Task: estimate the ML-r²SCAN+U result for Mn₃BSb₃O₁₀ (P6̄2c).
Answer: spacing between the uppermost valence band and the next one of like spin 0.006 eV

Q: What does ML-r²SCAN+rVV10 give for NpBr₂Cl₃ (Imm2)?
A: The spacing between the uppermost valence band and the next one of like spin is 0.039 eV.